# Approximate values from a learned model for possibly hypothetical materials (not first-principles results)

- RbRh(SO4)2 [Cmm2], at 300 K: ML-r2SCAN isotopically pure lattice thermal conductivity 1.6 W/(m K)